Within ML-r²SCAN+rVV10, Zr5SiSb3 (space group P63/mcm) is found to have a Young's modulus of 192 GPa.
Within ML-r²SCAN+SOC, SmAgGeClF5 (space group P-1) is found to have a conduction spin splitting of 0.0 meV.